Rough figures, taken from calculations and perturbed at random.

For Cr migration by the interstitial mechanism in Y3Al5O12 (Ia-3d, garnet, charge +3, unpaired electrons: 3), the migration barrier in all three dimensions expected from approximate HSE06 is 1.84 eV.
Entry for diffusion of Ta-site Au via Ta vacancies in bcc elemental tantalum: approximate r²SCAN vacancy formation energy (E$_{vf}$) = 3.28 eV.
The approximate r2SCAN (VASP, on a learned potential's structure, mesh ang: 32) prediction for the segregation energy normalized by the number of defects of the Cu Σ11(113) grain boundary with O at interstitial sites 1 and 2 (2-fold supercell) is -0.9 eV.
For a Cu–Ca defect pair (Cu$_{i}$–Ca$_{Al}$) in alpha-aluminum(III) oxide (R$\bar{3}$c, #167), the (+/2+) double donor level below the conduction band expected from approximate HSE06 is about 7.10 eV.
The bulk-to-interface segregation energy ΔE$_{seg}$ (InP bulk reference) for carbon sitting on arsenic or phosphorus sites where the In$_{0.5}$Al$_{0.5}$As layer meets the underlying InP(001) (0.72×10¹⁴ per cm²), according to approximate r²SCAN, is -0.26 eV.
Applied to the interface of Si$_{0.46875}$Ge$_{0.53125}$ with Si$_{0.59375}$Ge$_{0.3125}$Sn$_{0.09375}$, (110) orientation, at the in-plane lattice constant of Si$_{0.5625}$Ge$_{0.4375}$, approximate HSE06 with spin–orbit coupling gives the conduction band offset (Si$_{0.59375}$Ge$_{0.3125}$Sn$_{0.09375}$ relative to Si$_{0.46875}$Ge$_{0.53125}$) as -0.1 eV.
The approximate r²SCAN number for the energy of the highest saddle point for an impurity jump of diffusion of Si-site P via Si vacancies in fluorite-type cobalt disilicide is about 2.20 eV.
We consider a N–S defect pair (N$_{i}$–S$_{Si}$) in diamond cubic elemental silicon (Fd$\bar{3}$m, #227), for which the approximate HSE06 (0/+) donor level below the conduction band is about 0.31 eV.
Going by approximate HSE06 (VASP, unrelaxed), the segregation energy ΔE$_{seg}$ vs. bulk for Se for Si in plane 1 (site 1, with 4 Si as neighbours) at a contact of amorphous Pt0.50Si0.50 on Si, sample 1 should be -1.83 eV.
The short answer is that the approximate HSE06 pairing energy for neutral pair from neutral constituents (positive means attraction) for a W–Ba defect pair (W$_{Hf}$–Ba$_{Hf}$) in monoclinic hafnium(IV) oxide (P2$_{1}$/c, #14) (remark: the host may rearrange around Ba_Hf(0)) is about 4.6 eV.
The value we adopt for the approximate r²SCAN E(P site, 2nd In$_{0.5}$Al$_{0.5}$P atomic layer) − E(main interface site) of antimony substituted for phosphorus at the interface of In$_{0.5}$Al$_{0.5}$P grown on In$_{0.5}$Ga$_{0.5}$P(001) (1.55×10¹⁴ per cm²) is about 0.2 eV.
This section concerns Te_Ge or Te_Si at the Ge/Si$_{0.25}$Ge$_{0.75}$(001) heterointerface (1.59×10¹⁴ per cm²) (remark: the alloy is an ordered stand-in), whose bulk-to-interface segregation energy ΔE$_{seg}$ (Si$_{0.25}$Ge$_{0.75}$ bulk reference) in approximate r²SCAN is about -0.08 eV.
The approximate r2SCAN (VASP, relaxed, k points: 4) value of the change in electron Schottky barrier height for the boron impurity in a cavity of the amorphous Ti$_{0.50}$Si$_{0.50}$ overlayer at its contact with the silicon substrate (site 2, neighbouring 1 Ti and 2 Si, sample 4) is about 0.2 eV.
Result for a N–In defect pair (N$_{i}$–In$_{Ga}$) in wurtzite gallium mononitride (P6$_{3}$mc, #186), approximate r²SCAN level, pairing energy for In$_{Ga}^{×}$ + N$_{i}^{••}$ -> (In$_{Ga}$–N$_{i}$)$^{••}$ (positive means attraction): about -0.34 eV.
The pairing energy for In$_{Sn}$′ + Sb$_{Sn}^{•}$ -> (In$_{Sn}$–Sb$_{Sn}$)$^{×}$ (positive means attraction) obtained with approximate r²SCAN for In on Sn's site next to Sb on Sn's site in rutile SnO2 (P42/mnm) is 0.5 eV.
